All values below are estimates from a machine-learned model of what the named method would give, not calculations or measurements. Some random noise has been added.

The estimated r2SCAN+rVV10 prediction for the interfacial work of separation (both surfaces relaxed, impurity retained by the one that binds it more strongly) of the In(101)/C49-type ZrSi2(001) interface after the addition of 5.5 B atoms per square nanometre (remark: this method has passed no lab check, and failed one on pairs that react) is 1.02 J/m².
[estimated HSE06] The pair stabilization energy (energy saved by combining two neutral defects into a neutral complex) for an extra Al atom between lattice sites and the Ag-on-Si substitution side by side in Si (Fd-3m) is 2.31 eV.
Method: estimated HSE06; property: binding energy (separated minus paired, all defects neutral); structure: the nearest-neighbour configuration of the Cl interstitial and Fe substituting for Ge in Ge (Fd-3m); value: 1.2 eV.
The value we adopt for the estimated HSE06 pairing energy (isolated neutral defects minus neutral pair, positive if bound) of Sb on the N sublattice immediately neighbouring the N monovacancy in AlN (P63mc) is 1.4 eV.
Method: estimated r2SCAN; property: dopant segregation energy (positive if the dopant prefers the semiconductor interior to every interface site); structure: the Eu (bcc)/Si(001) interface with one vanadium atom in an interstitial position (remark: an idealized interface); value: -2.7 eV.
The value we adopt for the estimated r2SCAN interfacial segregation energy of one H atom in an interstitial position at an interface site in the IrSi/SiGe(001) stack (remark: an idealized interface) is about -1.1 eV.
According to estimated r2SCAN, the interfacial segregation energy (energy at the preferred interface site, taking the semiconductor interior as zero) for Nb at an interstitial site where Re meets Si(110) (remark: an idealized interface) equals about -2.23 eV.
[estimated HSE06] The defect-defect binding energy for the Cu interstitial and the Nb_Si substitutional defect on neighbouring sites in SiGe, ordered as zinc blende (the real alloy is random) (remark: all defects neutral) is about 2.7 eV.
The estimated HSE06 pair binding energy for Cu occupying one Al site and Pd substituting for Al on neighbouring sites in Al2O3 (R-3c) (remark: all defects neutral) is 1.4 eV.
The estimated HSE06 prediction for the association energy (energy released on pairing, with all species neutral) of the nearest-neighbour pair of one Ni atom in an interstitial position and the Al interstitial in rutile SnO2 is -0.5 eV.
Here the neutral-pair binding energy for Si with interstitial Hf sitting right next to the Cu_i defect is given by estimated HSE06 as 0.9 eV.
Within estimated r2SCAN, the interfacial segregation energy for Sb occupying one Si site located at the Si(111)/CaAl2 boundary (remark: an idealized interface) comes to about -0.75 eV.
The table lists the estimated HSE06 neutral complex binding energy for the first-neighbour pair formed by the Nb interstitial and a single H interstitial in SiGe (F-43m) as 1.1 eV.
Property: association energy (energy released on pairing, with all species neutral); system: the 1NN complex of the Zn_Ge substitutional defect with Cu at an interstitial site in SiGe; estimated HSE06 value: about 1.54 eV.
